Estimates for ideal, clean interfaces

[surrogate r2SCAN+rVV10] strontium pyrotantalate (010)/lithium fluoride (100) junction: ideal work of separation = 0.37 J/m^2
[surrogate r2SCAN+rVV10] tungsten disilicide (001)/calcium iodide (0001) junction (remark: this method failed a lab check: work of separation): ideal work of separation = 0.29 J/m^2
[surrogate r2SCAN+rVV10] Pt3Si(11-1)/beryllium oxide (0001)A junction (remark: this method failed a lab check: work of separation): ideal work of separation = 2.27 J/m^2
[surrogate r2SCAN+rVV10] Zr3AlN(010)/ruthenium diantimonide (110) junction (remark: this method failed a lab check: work of separation): ideal work of separation = 3.75 J/m^2